Estimates from a network trained on simulations for known or invented materials

With ML-r²SCAN+rVV10, we obtain for amorphous Te0.74W0.25In0.01 (remark: a learned potential made the glass) a Young's modulus of 28 GPa.